Machine-learning estimates, not calculations

β-Mo2N (001)/tetragonal NbAs (001) interface by estimated r2SCAN+rVV10 -> work per unit area to separate the interface into two free surfaces 4.06 J m⁻²
P6/mmm NbAu2(10-10) on C2/c BiVO4(110) by estimated r2SCAN+rVV10 (remark: this method failed a lab check: work of separation) -> work per unit area to separate the interface into two free surfaces 3.09 J m⁻²
cubic RuS2 (100)/orthorhombic SiSe2 (110) interface by estimated r2SCAN+rVV10 -> work per unit area to separate the interface into two free surfaces 0.69 J m⁻²
Pm-3m YB6(110) on P63/mmc SrIn2P2(10-10) by estimated r2SCAN+rVV10 (remark: this method failed a lab check: work of separation) -> work per unit area to separate the interface into two free surfaces 1.11 J m⁻²
Mg (0001) on a baddeleyite-structured ZrO2 (111) substrate by estimated r2SCAN+rVV10 (remark: this method failed a lab check: a work of adhesion's change between two substrates) -> reversible work per unit area to separate the interface into two free surfaces 0.8 J m⁻²
Cu3Au (111) on a MoN-terminated MoN (11−20) substrate by estimated r2SCAN+rVV10 (remark: this method has passed no lab check, and failed one on pairs that react) -> reversible work per unit area to separate the interface into two free surfaces 2.76 J m⁻²
L12 VIr3 (110)/rhombohedral NaScO2 (10-14) interface by estimated r2SCAN+rVV10 (remark: this method failed a lab check: work of separation) -> work per unit area to separate the interface into two free surfaces 1.13 J m⁻²
fcc Au (110)/tetragonal Nb4O5 (100) interface by estimated r2SCAN+rVV10 -> work per unit area to separate the interface into two free surfaces 2.86 J m⁻²
cubic CrN (100)/orthorhombic Al4CO4 (010) interface by estimated r2SCAN+rVV10 -> work per unit area to separate the interface into two free surfaces 1.44 J m⁻²
tetragonal TiH2 (101)/rhombohedral MgCN2 (01-12) interface by estimated r2SCAN+rVV10 (remark: this method failed a lab check: work of separation) -> work per unit area to separate the interface into two free surfaces 0.92 J m⁻²
β-W (100)/cubic Mo3Si (100) interface by estimated r2SCAN+rVV10 -> work per unit area to separate the interface into two free surfaces 6.53 J m⁻²
Fm-3m Al(100) on Pm-3n Mo3Si(100) by estimated r2SCAN+rVV10 -> work per unit area to separate the interface into two free surfaces 4.03 J m⁻²
tetragonal ZrH2 (101)/hexagonal BaAg5 (10-10) interface by estimated r2SCAN+rVV10 -> work per unit area to separate the interface into two free surfaces 1.55 J m⁻²
fcc Al (100)/orthorhombic AlInN2 (100) [wurtzite (11-20)] interface by estimated r2SCAN+rVV10 (remark: this method failed a lab check: work of separation) -> work per unit area to separate the interface into two free surfaces 2.46 J m⁻²
tetragonal HgCdTe2 (112) [zincblende (110)]/rhombohedral RbNdSe2 (10-14) interface by estimated r2SCAN+rVV10 -> work per unit area to separate the interface into two free surfaces 0.37 J m⁻²
hexagonal Tc (0001)/tetragonal CaMoO4 (101) interface by estimated r2SCAN+rVV10 (remark: this method failed a lab check: work of separation) -> work per unit area to separate the interface into two free surfaces 0.96 J m⁻²
cubic HfRu (110)/wurtz-stannite AgCd2GaS4 (100) interface by estimated r2SCAN+rVV10 (remark: this method failed a lab check: work of separation) -> work per unit area to separate the interface into two free surfaces 2.46 J m⁻²
cubic HfW2 (110)/orthorhombic Pd3B (001) interface by estimated r2SCAN+rVV10 -> work per unit area to separate the interface into two free surfaces 4.8 J m⁻²
P4/nmm BaZrN2(001) on R-3m CuAlO2(01-12) by estimated r2SCAN+rVV10 -> work per unit area to separate the interface into two free surfaces 0.85 J m⁻²
trigonal TiTe2 (0001)/orthorhombic ZrGe2 (010) interface by estimated r2SCAN+rVV10 -> work per unit area to separate the interface into two free surfaces 1.18 J m⁻²
rhombohedral Y2C (0001)/orthorhombic Cu2GeTe3 (101) interface by estimated r2SCAN+rVV10 -> work per unit area to separate the interface into two free surfaces 2.21 J m⁻²
cubic HfRu (100)/tetragonal Sn (110) interface by estimated r2SCAN+rVV10 -> work per unit area to separate the interface into two free surfaces 3.51 J m⁻²
L21 Co2FeAl (100)/hexagonal PdTe (10-10) interface by estimated r2SCAN+rVV10 -> work per unit area to separate the interface into two free surfaces 2.37 J m⁻²
P63/mmc Hf3Al3C5(0001) on P-3m1 NiTe2(0001) by estimated r2SCAN+rVV10 -> work per unit area to separate the interface into two free surfaces 1.78 J m⁻²